Machine-learning estimates, not calculations

| Compound | Method | Remark | Ideal work of separation [J/m²] |
|---|---|---|---|
| Fm-3m Ag(110) on R-3m NaInS2(10-14) | surrogate r²SCAN+rVV10 | this method failed a lab check: work of separation | 0.9 |
| film of cubic Cu3TaS4(110) on monoclinic BiO2(100) | surrogate r²SCAN+rVV10 | - | 1.03 |
| film of cubic HoTl(100) on hexagonal Co(0001) | surrogate r²SCAN+rVV10 | - | 3.37 |
| film of rhombohedral RbTmO2(10-11) on perovskite PrScO3(100) | surrogate r²SCAN+rVV10 | - | 1.25 |
| I41/amd Mo2N(101) on Fd-3m LaNi2(110) | surrogate r²SCAN+rVV10 | - | 3.52 |
| Pm-3m LaPb3(100) on I41/amd ThSiO4(110) | surrogate r²SCAN+rVV10 | this method failed a lab check: work of separation | 0.95 |
| film of rhombohedral Zr3O(10-11) on orthorhombic Ir3Si4(100) | surrogate r²SCAN+rVV10 | - | 4.18 |
| film of monoclinic Ir4Si5(001) on trigonal Ge2As2Te5(0001) | surrogate r²SCAN+rVV10 | this method failed a lab check: work of separation | 1.01 |
| film of tetragonal FePt(100) on L12 ThRh3(100) | surrogate r²SCAN+rVV10 | - | 4.83 |
| film of cubic ZrC(100) on CrB-type TaB(111) | surrogate r²SCAN+rVV10 | - | 3.05 |
| film of hexagonal Ni3N(0001) on tetragonal Zr5Te4(110) | surrogate r²SCAN+rVV10 | - | 2.25 |
| P63/mmc Ti(0001) on I-42d MgGeP2(100) | surrogate r²SCAN+rVV10 | this method failed a lab check: work of separation | 3.37 |
| Fd-3m LaRu2(110) on Fm-3m PbSe(110) | surrogate r²SCAN+rVV10 | this method failed a lab check: work of separation | 1.88 |
| film of trigonal Ac2O3(0001) on cubic BaSnO3(100) | surrogate r²SCAN+rVV10 | - | 1.8 |
| film of antiperovskite Ti3AlC(100) on NaCl-type LaBi(100) | surrogate r²SCAN+rVV10 | - | 1.54 |
| film of B2 TiTc(111) on cubic CaF2(110) | surrogate r²SCAN+rVV10 | this method failed a lab check: work of separation | 1.16 |